Estimated by a model fitted to DFT

[estimated r2SCAN+rVV10] Cmcm Zr3AlN(001) on Im-3m Li(100): work of separation = 1.76 J/m²
[estimated r2SCAN+rVV10] cubic Ti2C(100) with a bcc Na(100) overlayer: work of separation = 0.86 J/m²
[estimated r2SCAN+rVV10] monoclinic BiO2(111) with a trigonal SiO2(10-11) overlayer: work of separation = 2.24 J/m²
[estimated r2SCAN+rVV10] Fd-3m LaRu2(100) on P-3m1 Ni2In3(0001): work of separation = 2.66 J/m²
[estimated r2SCAN+rVV10] P4132 Ta3Al2C(110) on Fd-3m Fe3O4(110): work of separation = 3.28 J/m²
[estimated r2SCAN+rVV10] Pm-3m NbO(100) on I4/mmm Ca4Bi2O(001) (remark: this method failed a lab check: work of separation): work of separation = 1.13 J/m²
[estimated r2SCAN+rVV10] fluorite-type NiSi2(110) with a fcc Pt(110) overlayer: work of separation = 4.5 J/m²
[estimated r2SCAN+rVV10] P3121 AlPO4(10-10) on Immm CsS(101): work of separation = 0.46 J/m²
[estimated r2SCAN+rVV10] hexagonal MgTe(11-20) with a delafossite PtCoO2(0001) overlayer (remark: this method failed a lab check: work of separation): work of separation = 2.59 J/m²
[estimated r2SCAN+rVV10] tetragonal HfH2(101) with an orthorhombic Cr3C2(001) overlayer: work of separation = 3.4 J/m²
[estimated r2SCAN+rVV10] CsCl-type SmRh(110) with a cubic LaTe(100) overlayer: work of separation = 1.47 J/m²
[estimated r2SCAN+rVV10] rhombohedral AlF3(10-14) with a cubic TiIr3(110) overlayer (remark: this method failed a lab check: work of separation): work of separation = 0.81 J/m²
[estimated r2SCAN+rVV10] pyrite-type PdSb2(100) with a hexagonal WC(10-10) overlayer: work of separation = 1.82 J/m²
[estimated r2SCAN+rVV10] TiO2(100) (P42/mnm) with an orthorhombic BaPd(010) overlayer (remark: this method failed a lab check: work of separation): work of separation = 1.22 J/m²
[estimated r2SCAN+rVV10] α-BaCu2S2(001) with a rhombohedral MoB2(10-14) overlayer (remark: this method failed a lab check: work of separation): work of separation = 2.5 J/m²
[estimated r2SCAN+rVV10] cubic KMgF3(110) with a tetragonal Cu2CdGeSe4(001) overlayer: work of separation = 0.35 J/m²
[estimated r2SCAN+rVV10] cubic NiAl(110) with a pyrite-type PdAs2(111) overlayer: work of separation = 2.21 J/m²
[estimated r2SCAN+rVV10] D022 NbGa3(101) with a TaN(10-10) (P-62m) overlayer: work of separation = 3.4 J/m²
[estimated r2SCAN+rVV10] tetragonal PbTiO3(210) with a cubic SrF2(110) overlayer: work of separation = 1.04 J/m²
[estimated r2SCAN+rVV10] orthorhombic ZrGe2(010) with an α-Th(100) overlayer: work of separation = 2.96 J/m²
[estimated r2SCAN+rVV10] orthorhombic PtGe2(110) with a tetragonal Ta3B2(100) overlayer: work of separation = 3.42 J/m²
[estimated r2SCAN+rVV10] α-B6O(01-12) with a pyrochlore Bi2Ru2O7(100) overlayer (remark: this method failed a lab check: work of separation): work of separation = 3.63 J/m²
[estimated r2SCAN+rVV10] Pt(111)/SiC(10−10) (4H type) interface (remark: this method failed its lab check): work of separation = 3.83 J/m²
[estimated r2SCAN+rVV10] Fm-3m Ca(111) on P63/mmc BN(0001) (remark: this method failed a lab check: work of separation): work of separation = 0.22 J/m²
[estimated r2SCAN+rVV10] cubic CaF2(110) with a hexagonal Ta3AlC2(0001) overlayer (remark: this method failed a lab check: work of separation): work of separation = 0.79 J/m²
[estimated r2SCAN+rVV10] cubic GaSb(100) with a monoclinic BiSe2(10-1) overlayer: work of separation = 0.98 J/m²
[estimated r2SCAN+rVV10] tetragonal HfO2(100) with a cubic ThN(100) overlayer (remark: this method failed a lab check: work of separation): work of separation = 1.64 J/m²
[estimated r2SCAN+rVV10] cubic Ir(110) with a tetragonal Zr5Te4(100) overlayer: work of separation = 3.71 J/m²
[estimated r2SCAN+rVV10] orthorhombic BaMgF4(010) with a tetragonal AlInP2(112) [zincblende (110)] overlayer: work of separation = 0.86 J/m²
[estimated r2SCAN+rVV10] rhombohedral NaInSe2(11-20) with a tetragonal CuInSe2(110) overlayer: work of separation = 0.82 J/m²
[estimated r2SCAN+rVV10] Cu3Au(111)/zircon-structured YVO4(110) interface (remark: this method failed a lab check: a work of adhesion's change between two substrates): work of separation = 0.68 J/m²
[estimated r2SCAN+rVV10] hexagonal Co(10-10) with a tetragonal Sn(100) overlayer: work of separation = 2.74 J/m²